CsLi2VO4 in No. 121 / ML-r2SCAN+rVV10, without spin-orbit coupling, averaged at 300 K, over all directions / average hole effective mass 3.7 m₀
germanium monosulfide (GeS) in No. 83 / ML-r2SCAN+rVV10 / effective hole mass 0.82 m₀
K5Na9Si6Bi8Pd in No. 6 / ML-r2SCAN+rVV10 / effective hole mass 0.69 m₀
LiTlNpTe3 in P21 / ML-r2SCAN+rVV10 / effective hole mass 1.07 m₀
YAlS3 in No. 40 / ML-r2SCAN+rVV10 / effective hole mass 1.32 m₀
yttrium titanium tantalate (YTiTaO6) in No. 163 / ML-r2SCAN / effective hole mass 2.81 m₀
Cs6RbNaSn2O8 in No. 14 / ML-r2SCAN / effective hole mass 16.0 m₀
RbUO3Cl in No. 63 / ML-r2SCAN / effective hole mass 4.0 m₀
KAgZrS3 in No. 11 / ML-r2SCAN / effective hole mass 1.06 m₀
Cd2CoBr6 in No. 162 / ML-r2SCAN+U+rVV10 / effective hole mass 2.51 m₀
Gd(NO3)3 in No. 14 / ML-r2SCAN+rVV10 / effective hole mass 15.3 m₀
Na6MnSe4 in P63mc / ML-r2SCAN+rVV10 / effective hole mass 3.5 m₀
Y2HfSe5 in No. 63 / ML-r2SCAN / effective hole mass 0.58 m₀
Cs2Si2S5 in No. 15 / ML-r2SCAN+rVV10 / effective hole mass 6.8 m₀
Cs2Al3NpO6 in No. 12 / ML-r2SCAN / effective hole mass 14.1 m₀
BPH in P3m1 / ML-r2SCAN / effective hole mass 0.62 m₀
MgZnNi2O4 in No. 141 / ML-r2SCAN, averaged at 300 K, over all directions / average hole effective mass 1.35 m₀
Li2Nd2Dy5PbI4F9 in No. 1 / ML-r2SCAN+rVV10 / effective hole mass 2.09 m₀
Na2TlYBr6 in No. 146 / ML-r2SCAN+rVV10 / effective hole mass 2.48 m₀
CaZnGaAgSn2Te6 in No. 29 / ML-HSE06 with spin-orbit coupling where it matters, averaged at 300 K, over all directions / average hole effective mass (HSE06) 0.42 m₀
calcium pyrophosphate (Ca2P2O7) in No. 12 / ML-r2SCAN / effective hole mass 3.12 m₀
Cs2LiVS4 in Fddd / ML-r2SCAN+rVV10 / effective hole mass 2.30 m₀
BaLaCuTe3 in P21/m / ML-r2SCAN+rVV10 / effective hole mass 0.93 m₀
Na2BeSi3O8 in No. 43 / ML-r2SCAN / effective hole mass 11.2 m₀